# Surrogate-model predictions for materials that may not exist

Calculations on P42/mnm TiO2(100) on I41/amd TiO2(112) with ML-r2SCAN+rVV10 with HSE06 band edges yield a barrier height for holes going from the film to the substrate of 0.36 eV.
With ML-r2SCAN+rVV10 with HSE06 band edges, we obtain for P_Ga in ordered Ga0.875Al0.125P [F-43m] (at the defect's most favorable μ limit) (remark: further charges may be stable) a defect formation energy at mid-gap of 1.81 eV.